Estimates, from a fitted model

For each compound: ML-estimated atomic volume [Å³/atom]; ML-estimated room-temperature thermal conductivity [W/(m K)]
W2PbHoO8 (Pbca) 13.87, 1.50
Sn2Mg2Li2Ba 26.1, 1.69
O12Rb2S3Sr2 15.27, 1.15
FeMnSr3O6 13.51, 2.20
Rb4CoKO4 22.8, 1.09
Cs2VRbS4 33.8, 0.75
MnFe2Co 11.84, 48.2
Fe2Dy5Si2Ge3 19.92, 1.67
Bi2Pb3La2S12 24.7, 0.69
BrH9PbC5O2S 12.06, 1.17
ZnAs2H7NO8 10.20, 1.14
CrCd2SrSb2As 26.1, 1.23
Mo8Ni6NbNa5O27 11.04, 4.31
Co2AsH2CO7 (P21/c) 10.45, 2.13
Dy5I6O3 27.8, 2.18
AuV2 14.74, 19.2
ReNa2H6 10.87, 2.52
SnLiNa2F6 12.73, 1.68
BiOBr0.2I0.8 23.7, 0.87
GeAsS 23.8, 3.38
HoSiNi2B2 11.91, 21.0
Al4Mg2Ge5O18 13.27, 4.70
Ga4SmNaO8 12.99, 3.21
YbIn3B4O12 (R32) 10.67, 5.8